Surrogate-model predictions.

Within ML-r2SCAN, CuFe3 in Cmmm is found to have an intraband plasma frequency of 6.5 eV. Within ML-r2SCAN, Ni2Co9Si26 in P-3m1 is found to have an intraband plasma frequency of 4.9 eV. AlSi3P4 in Fmm2 was studied in ML-r2SCAN, where its intraband plasma frequency equals 3.5 eV. Within ML-r2SCAN, Sr2Pd4Ge3Sb in P3m1 is found to have an intraband plasma frequency of 4.7 eV. Within ML-r2SCAN, Ir2Co9Ga3MgY3 in I4mm is found to have an intraband plasma frequency of 2.6 eV. Within ML-r2SCAN, AlEr3C3 in Pmma is found to have an intraband plasma frequency of 3.3 eV. Within ML-r2SCAN, AgNiSr3 in C2/m is found to have an intraband plasma frequency of 2.5 eV. Within ML-r2SCAN, PtIr6Cr2 in C2/m is found to have an intraband plasma frequency of 4.0 eV. Pd3CrS4 in P-43m was studied in ML-r2SCAN, where its intraband plasma frequency equals 2.5 eV. IrCd2Ge2 in P4/mbm was studied in ML-r2SCAN, where its intraband plasma frequency equals 4.2 eV. Within ML-r2SCAN, SbSn2 in Pmmm is found to have an intraband plasma frequency of 8.5 eV. Ni15Ti18Zr3Pr in Immm was studied in ML-r2SCAN, where its intraband plasma frequency equals 2.0 eV. Within ML-r2SCAN, Mo13Ho3TbN4 in C222 is found to have an intraband plasma frequency of 3.3 eV. Within ML-r2SCAN, AuPdRhBa in Pmmm is found to have an intraband plasma frequency of 3.7 eV. Sb8Ag2Mn in Cm was studied in ML-r2SCAN, where its intraband plasma frequency equals 2.7 eV. Within ML-r²SCAN+rVV10, LaCaBa2S4 in P2/m is found to have an intraband plasma frequency of 3.2 eV. Within ML-r2SCAN, Sr21Ni14Sn15O10 in Amm2 is found to have an intraband plasma frequency of 2.1 eV. In4Al4Ba in P42/nmc was studied in ML-r2SCAN, where its intraband plasma frequency equals 4.4 eV. Ga5Mo2 in P4/mbm was studied in ML-r2SCAN, where its intraband plasma frequency equals 2.9 eV. ScBeAg10Au5 in P-6m2 was studied in ML-r2SCAN, where its intraband plasma frequency equals 5.2 eV. Pd13Cu4Co4Y2 in Cm was studied in ML-r2SCAN, where its intraband plasma frequency equals 3.3 eV. Within ML-r2SCAN, ScAl2Ga7Ir8Rh in P42/nnm is found to have an intraband plasma frequency of 4.3 eV. In2Au8Ca in Immm was studied in ML-r2SCAN, where its intraband plasma frequency equals 5.5 eV. Within ML-r2SCAN, Li2ThPd5 in I4/mmm is found to have an intraband plasma frequency of 3.8 eV. NiZrSb5 in P4/mmm was studied in ML-r2SCAN, where its intraband plasma frequency equals 4.6 eV. Pt5Pd8GaLa2 in P2/m was studied in ML-r2SCAN, where its intraband plasma frequency equals 3.5 eV. MgRhPdAl in F-43m was studied in ML-r2SCAN, where its intraband plasma frequency equals 5.9 eV. Ir5Rh4 in Im-3 was studied in ML-r2SCAN, where its intraband plasma frequency equals 7.6 eV. Cu5La12Na3Ge10 in P1 was studied in ML-r²SCAN, from the Fermi surface, where its ⟨ħω_p⟩ equals 1.0 eV. InMoNb6 in Pm-3 was studied in ML-r2SCAN, where its intraband plasma frequency equals 3.2 eV. In2VTi3 in P-3m1 was studied in ML-r2SCAN, where its intraband plasma frequency equals 1.8 eV. Within an ML model of the bands' velocities (r²SCAN, with PBEsol's spin-orbit correction), PdHg8As15 in P1 is found to have a r2SCAN plasma frequency of 1.9 eV.